Estimated by a model fitted to DFT

| Crystal | Method | Remark | Work of separation W_sep [J/m2] |
|---|---|---|---|
| orthorhombic Ag3AsS4 (010) covered by monoclinic TaS3 (10-1) | ML-r2SCAN+rVV10 | this method failed a lab check: work of separation | 0.28 |
| orthorhombic BaAg2 (112) covered by cubic Sc3InN (110) | ML-r2SCAN+rVV10 | - | 1.6 |
| cubic LaMg2 (100) covered by hexagonal Mg (10-10) | ML-r2SCAN+rVV10 | - | 1.5 |
| orthorhombic TaB (010) covered by tetragonal WSi2 (001) | ML-r2SCAN+rVV10 | - | 5.45 |
| tetragonal MgGeP2 (110) covered by trigonal SrZn2P2 (10-11) | ML-r2SCAN+rVV10 | - | 0.57 |
| tetragonal PrOCl (001) covered by tetragonal Ta4N5 (100) | ML-r2SCAN+rVV10 | this method failed a lab check: work of separation | 0.67 |
| hexagonal NbSi2 (0001) covered by hexagonal Tm (0001) | ML-r2SCAN+rVV10 | - | 3.39 |
| hexagonal Si3N4 (10-10) covered by rhombohedral KHoS2 (0001) | ML-r2SCAN+rVV10 | - | 0.66 |